{"formula": "Ta6Ti6Si3Sn", "sg": "P212121", "xc": "ML-LDA", "estimated band gap [eV]": 0.00}
{"formula": "Ga8Cu4Gd", "sg": "I4/mmm", "xc": "ML-r2SCAN", "bulk modulus [GPa]": 100}
{"formula": "Zr3CoGa3", "sg": "C2/m", "xc": "ML-r2SCAN", "estimated band gap [eV]": 0.00}
{"formula": "PtAgNp2(010) surface", "sg": "Pm", "xc": "ML-r2SCAN", "surface energy [J/m2]": 1.12}
{"formula": "monolayer PtTe2 on NiTe2", "xc": "ML-r2SCAN+rVV10 with HSE06 band edges", "remark": "this method failed a lab check", "electron barrier [eV]": 0.63}
{"formula": "InNi2Th5", "sg": "I4/mcm", "xc": "ML-r2SCAN", "formation energy [eV/atom]": -0.28}
{"formula": "C7H4N4S", "sg": "P2_1/c", "case": "N-on-H antisite defect (N_H)", "xc": "ML-HSE06", "remark": "further charges may be stable", "transition level above valence band (0/-1) [eV]": 3.10}
{"formula": "MgCa2Sr8", "sg": "C2/m", "xc": "ML-r2SCAN", "shear modulus [GPa]": 6.7}